Machine-learning estimates, not calculations

Task: estimate the estimated r²SCAN+rVV10 result for orthorhombic SrCO₃(101)/cubic BaSe(100).
Answer: work of separation 0.4 J/m²